Predictions of a model fitted to DFT for possibly hypothetical materials (not calculations)

Crystal, Space group, Functional, Onset of direct absorption at 1 per μm [eV]
Gd2SiO4Te, Pbcm, ML-r²SCAN shifted to the HSE06 gap, 2.81